formula	method	remark	electron injection barrier [eV]
monolayer phosphorene on Al(111)	ML-r2SCAN+rVV10 with HSE06 band edges	this method failed a lab check	0.41
zirconium silicon telluride–antimony telluride monolayer interface	ML-r2SCAN+rVV10 with HSE06 band edges	this method failed a lab check	0.39
scandium(101̄0)–molybdenum diselenide monolayer interface	ML-r2SCAN+rVV10 with HSE06 band edges	this method failed a lab check	0.95
Ti₃C₂Cl₂–bismuth selenide monolayer interface	ML-r2SCAN+rVV10 with HSE06 band edges	this method failed a lab check	-0.62
ruthenium aluminide (110)–palladium diselenide monolayer interface	ML-r2SCAN+rVV10 with HSE06 band edges	this method failed a lab check	1.00
tantalum diselenide–tin disulfide monolayer interface	ML-r2SCAN+rVV10 with HSE06 band edges	this method failed a lab check	0.65
bismuth(0001)–molybdenum ditelluride monolayer interface	ML-r2SCAN+rVV10 with HSE06 band edges	this method failed a lab check	0.30
monolayer PtSe2 on PtTe	ML-r2SCAN+rVV10 with HSE06 band edges	this method failed a lab check	0.84
nickel ditelluride–bismuth oxybromide monolayer interface	ML-r2SCAN+rVV10 with HSE06 band edges	this method failed a lab check	-0.15
zinc(101̄0)–α-In₂Se₃ monolayer (tetrahedral indium down) interface	ML-r2SCAN+rVV10 with HSE06 band edges	this method failed a lab check	0.24
purple plague (111)–phosphorene monolayer interface	ML-r2SCAN+rVV10 with HSE06 band edges	this method failed a lab check	0.42
nickel(111)–zirconium diselenide monolayer interface	ML-r2SCAN+rVV10 with HSE06 band edges	this method failed a lab check	0.30
Ta₂Se–WSi₂N₄ monolayer interface	ML-r2SCAN+rVV10 with HSE06 band edges	this method failed a lab check	0.84
titanium diselenide–bismuth oxychloride monolayer interface	ML-r2SCAN+rVV10 with HSE06 band edges	this method failed a lab check	0.79
monolayer MoSi2N4 on Ir(111)	ML-r2SCAN+rVV10 with HSE06 band edges	this method failed a lab check	1.22
thallium(0001)–tin disulfide monolayer interface	ML-r2SCAN+rVV10 with HSE06 band edges	this method failed a lab check	0.15
magnesium(101̄0)–WSSe monolayer (S side down) interface	ML-r2SCAN+rVV10 with HSE06 band edges	this method failed a lab check	0.30
Cu₃Au(111)–WSSe monolayer (S side down) interface	ML-r2SCAN+rVV10 with HSE06 band edges	this method failed a lab check	0.47
niobium nitride (100)–MoSi₂N₄ monolayer interface	ML-r2SCAN+rVV10 with HSE06 band edges	this method failed a lab check	-0.15
titanium nitride (100)–platinum diselenide monolayer interface	ML-r2SCAN+rVV10 with HSE06 band edges	this method failed a lab check	0.49
tantalum carbide (100)–bismuth telluride monolayer interface	ML-r2SCAN+rVV10 with HSE06 band edges	this method failed a lab check	-0.88
nickel disilicide (110)–palladium disulfide monolayer interface	ML-r2SCAN+rVV10 with HSE06 band edges	this method failed a lab check	0.68
monolayer PbI2 on graphite	ML-r2SCAN+rVV10 with HSE06 band edges	this method failed a lab check	0.23
ruthenium(0001)–phosphorene monolayer interface	ML-r2SCAN+rVV10 with HSE06 band edges	this method failed a lab check	0.51